Neural-network predictions for known or invented materials (not simulated directly)

ML-r2SCAN+rVV10 run on bilayer FeS(SH) (remark: this method failed a lab check) finished: reversible work of separation per unit interface area = 0.49 J m-2
ML-r2SCAN+rVV10 run on YTe3 homobilayer (remark: this method failed a lab check) finished: reversible work of separation per unit interface area = 0.38 J m-2
ML-r2SCAN+rVV10 run on SiCl4O12 homobilayer (remark: this method failed a lab check) finished: reversible work of separation per unit interface area = 0.21 J m-2
ML-r2SCAN+rVV10 run on SeS2 homobilayer (remark: this method failed a lab check) finished: reversible work of separation per unit interface area = 0.26 J m-2
ML-r2SCAN+rVV10 run on bilayer TaCoTe4 (remark: this method failed a lab check) finished: reversible work of separation per unit interface area = 0.36 J m-2
ML-r2SCAN+rVV10 run on bilayer CrO2F2 (remark: this method failed a lab check) finished: reversible work of separation per unit interface area = 0.25 J m-2
ML-r2SCAN+rVV10 run on Nb2GeTe4 homobilayer (remark: this method failed a lab check) finished: reversible work of separation per unit interface area = 0.33 J m-2
ML-r2SCAN+rVV10 run on NiI3 homobilayer (remark: this method failed a lab check) finished: reversible work of separation per unit interface area = 0.26 J m-2
ML-r2SCAN+rVV10 run on NbTe2 homobilayer (remark: this method failed a lab check) finished: reversible work of separation per unit interface area = 0.45 J m-2
ML-r2SCAN+rVV10 run on Bi2TeS2 homobilayer (remark: this method failed a lab check) finished: reversible work of separation per unit interface area = 0.28 J m-2
ML-r2SCAN+rVV10 run on bilayer BiS2 (remark: this method failed a lab check) finished: reversible work of separation per unit interface area = 0.37 J m-2
ML-r2SCAN+rVV10 run on Ta2PtS6 homobilayer (remark: this method failed a lab check) finished: reversible work of separation per unit interface area = 0.34 J m-2